Estimates, from a fitted model

For each compound: ML-estimated bandgap [electronvolts]; ML-estimated Debye characteristic temperature [K]; ML-estimated bulk modulus [GPa]; ML-estimated atomic volume Ω [Å³]
Li5TcO6 is 2.41, 570, 81, 8.70
KFeI3 is 2.49, 120, 15.0, 35.8
calcium iron aluminum oxide (CaFe1.2Al0.8O4) is 2.22, 640, 165, 11.00
GaBi2HS4 is 1.53, 200, 37.4, 22.0
Ba5Ca3V8C2O31 is 3.17, 360, 61, 14.58
Ca0.9Sr0.1SO3 is 5.77, 400, 55, 14.00
potassium rubidium bromide (K0.96Rb0.04Br) is 7.15, 170, 15.1, 36.4
Hg0.04Ba0.96LaAuSe3 is 2.04, 190, 47.3, 27.5
SmBe2P5O16 is 7.75, 500, 63, 12.57
K3SF is 3.85, 300, 26.5, 25.5
holmium hafnium selenide (Ho2HfSe5) is 0.81, 240, 76, 23.0
Ba6Mn3Cd3As2P6 is 0.71, 240, 46.4, 26.9
WS0.75Se1.25 is 1.80, 240, 54, 19.33
LuZnAsS is 1.53, 270, 72, 21.6
rubidium tungsten molybdenum oxide (Rb2W4Mo4O25) is 2.70, 310, 69, 14.44
CsSe is 2.04, 120, 13.7, 43.9
Cc Na3Ta2AsO11 is 4.15, 350, 65, 13.80
Na4SO5 is 5.06, 440, 47.0, 12.61
Zn1.1Ga1.8Sn0.06Ge0.04O4 is 4.43, 520, 179, 10.71
K2H0.95Rb0.05BrO is 4.91, 210, 18.1, 23.4
Ba2MgMoO5.52S0.48 is 2.14, 410, 106, 14.46
SnP1.4As0.6S6 is 2.39, 210, 17.3, 24.7
erbium neodymium sulfide (Er3NdS6) (P21/m, No. 11) is 2.32, 280, 78, 22.8
NaFeSeS is 0.99, 220, 30.3, 23.2
Mn4P2Br3 is 2.16, 210, 27.0, 21.8
KLaTi2ZnSe7 is 0.93, 210, 33.9, 25.5
Ca2NiSi2O7 is 5.19, 510, 105, 12.57
mercury selenide (HgSe2) is 1.24, 160, 46.7, 25.3
KNd2Sb3S8 (Pna21, No. 33) is 1.77, 230, 34.1, 25.1
RbBe6Zn2BiTe10 is 1.28, 220, 37.7, 26.6
potassium vanadium iron oxide (K2V2.94Fe0.06O8) is 0.89, 330, 39.1, 15.85
In4Ag6Te9 is 0.61, 150, 36.3, 30.2